Estimates, from a fitted model

Columns: ML-estimated band gap [electron volts]; ML-estimated atomic volume [Å³]; ML-estimated static dielectric constant
Rh0.95Ga0.05I3 1.2 33.2 7.5
Sb2S2.43Se0.57 1.5 24.9 85
Sn0.96Ta0.04O2 3.9 11.85 13.2
FeBr1.02Cl0.98 (P-3m1, no. 164) 3.6 24.0 5.7
C0.22Ga0.78N 3.7 11.90 9.8
Ca2ZnO2Ni2Se2 1.2 15.70 18.6
Ag2MnBaP2 0.54 20.9 19.2
Bi4Ba2H2O9 2.9 16.41 25.7
NiZr2S2N2 1.1 14.78 22.5
Cu3LiPS4 2.6 17.46 8.7
Cs2Sn0.91In0.1I5.9 1.2 44.5 8.3
In0.7Ga0.3As0.55Sb0.45 0.32 29.0 15.7
KB3As2O10 5.1 12.27 6.3
Bi2Se2S 0.40 27.6 77
NaInS1.56Se0.44 2.9 21.9 14.8
Zn0.4Fe2.6O4 1.9 10.56 16.7
Li0.04Ag0.96GaSe2 1.8 24.3 9.7
TlScO2 2.5 14.96 31.1
ZnTi2P2O10 3.4 11.57 11.1
Eu3V8Cr3Pb3O32 2.0 13.76 16.2
In0.09Ga0.91P 2.2 20.8 11.3
KBr0.25F0.75 8.3 23.2 5.4
PCo2BiO6 2.9 12.28 12.4
SnMg6CaSb2As4 0.8 24.8 19.6
Ni0.98Cu0.02F2 5.8 11.04 4.57
Cs0.75K0.25NdGeS4 3.2 27.4 11.3
CdCs3TeBr9 2.5 36.3 9.0
KTa2.76Ru0.24CuO9 2.2 12.67 42.1
Bi2Be2Eu 0.38 24.3 16.4
Ge2Sb2Te2S3 1.0 26.0 53
Al0.14Ga0.86PO4 7.0 12.77 5.7
V2Co0.44Zn2.56O8 2.3 12.22 10.2